Machine-learning estimates, not calculations

compound & space group & case & functional & result \\
\hline
2H-WS2 & P63/mmc & complex of one Fe atom in an interstitial position and Ca substituting for W at nearest-neighbour separation & ML-HSE06 & energy lowering upon pairing, Ca_W(-2) + Fe_i(+1) → Ca_W–Fe_i(-1) 1.25 eV \\
wurtzite GaN & P63mc & nearest-neighbour configuration of C occupying one N site and substitutional I on the N site & ML-predicted HSE06 & neutral complex dissociation energy 2.94 eV \\